ML-HSE gives Ba5B3SbO9F4 [Pc] an estimated energy band gap of 5.31 eV.

ML-HSE gives NaMn2PS4 [I-42m] an estimated energy band gap of 2.63 eV.

ML-r²SCAN+rVV10 with HSE06 band edges gives Cu2WS4(001) on top of hexagonal ZnS(0001)A [4H polytype], fit 2 a valence band step from ZnS to Cu2WS4 of 0.51 eV.

ML-r²SCAN predicts that the Mg3W/a-SiO2 interface (remark: a learned potential made the glass; this method failed a lab check) has an effective gate work function φ_m,eff of 3.35 eV.

ML-r²SCAN gives V_Al⁰ in aluminum arsenide (AlAs) [F-43m] (in the aluminum-rich limit) an E_f of 4.71 eV.

ML-GGA-PBEsol gives SrMg8Hg3Zn4S16 [P-1] an ε_s of 10.2.

ML-RPBE gives the (001) surface plane of V3C [Immm] an energy of adsorption of CO (GGA-RPBE) of -2.93 eV.

ML-r²SCAN with HSE06's shift predicts that amorphous Al0.61Zn0.32Si0.07O1.375 (remark: a learned potential made the glass; this method failed a lab check) has an estimated Tauc gap of 4.19 eV.

ML-r²SCAN gives V_Ni⁰ in Ni5PtZn2 [I4/mmm] (in the nickel-rich limit) an E_f of 1.10 eV.

ML-r²SCAN predicts that Zr3AsPt2Zn2Sn [Amm2] has a shear modulus G of 56 GPa.

ML-r²SCAN predicts that Y4CSe [P2/m] has a shear modulus G of 31.2 GPa.

ML-r²SCAN predicts that LaPd3PtB [Cmmm] has a bulk modulus K of 157 GPa.

an ML model of a dielectric-dependent hybrid + SOC predicts that the interface of Ba0.5Sr0.5TiO3 with PbSn0.5Ti0.5O3, strained to NdGaO3 (001) (remark: this method failed a lab check) has a valence band step from PbSn0.5Ti0.5O3 to Ba0.5Sr0.5TiO3 of -0.68 eV.

ML-r²SCAN+rVV10 gives RaAg2SnB2Se8 [I222] a ΔE_f of -0.50 eV/atom.

ML-r²SCAN gives the (0001) surface plane of ScHf3Al8 [P3m1] a specific surface energy of 1.69 J m⁻².

ML-r²SCAN gives the (100) surface plane of Co8N [Fm-3m] a specific surface energy of 2.19 J m⁻².